Estimated by a model fitted to DFT

Q: What does estimated r2SCAN+rVV10 give for Pm3̄m cesium chloride (110)/Cmcm BaPdS₂ (110)?
A: The W_sep is 0.4 J m⁻².

Q: What does estimated r2SCAN+rVV10 give for P6/mmm CoSn (202̄1)/Pm3̄m MgAu (110)?
A: The W_sep is 1.9 J m⁻².

Task: estimate the estimated r2SCAN+rVV10 result for Im-3m W(111) on Fm-3m RbF(100) (remark: this method failed a lab check: work of separation).
Answer: W_sep 0.8 J m⁻²

Task: estimate the estimated r2SCAN+rVV10 result for a film of aluminum (111) on magnesium carbonate (101̄4) (remark: this method failed a lab check: a work of adhesion's change between two substrates).
Answer: W_sep 0.4 J m⁻²

Task: estimate the estimated r2SCAN+rVV10 result for P6₄22 tantalum disilicide (101̄0)/P4/nmm indium bismuthide (001).
Answer: W_sep 1.2 J m⁻²

Q: What does estimated r2SCAN+rVV10 give for Cmcm indium(I) iodide (111)/P6̄m2 gallium selenide (0001)?
A: The W_sep is 0.2 J m⁻².

Q: What does estimated r2SCAN+rVV10 give for P6/mmm LaGa₂ (101̄2)/I4₁/amd tin (100)?
A: The W_sep is 1.7 J m⁻².

Q: What does estimated r2SCAN+rVV10 give for C2/c Pd₅B₂ (100)/Pca2₁ hafnium oxide (210) (remark: this method failed a lab check: work of separation)?
A: The W_sep is 1.4 J m⁻².

Q: What does estimated r2SCAN+rVV10 give for R3̄c nickel carbide (011̄2)/P2/c magnesium tungstate (010) (remark: this method failed a lab check: work of separation)?
A: The W_sep is 1.3 J m⁻².

Q: What does estimated r2SCAN+rVV10 give for Pm-3n W(111) on Pnma PtSi(100)?
A: The W_sep is 5.4 J m⁻².

Q: What does estimated r2SCAN+rVV10 give for P6₃/mmc osmium (101̄0)/R3̄m molybdenum diboride (011̄2)?
A: The W_sep is 4.4 J m⁻².

Task: estimate the estimated r2SCAN+rVV10 result for a film of iridium (111) on Al-terminated Ti₂AlC (0001) (remark: this method has passed no lab check, and failed one on pairs that react).
Answer: W_sep 4.9 J m⁻²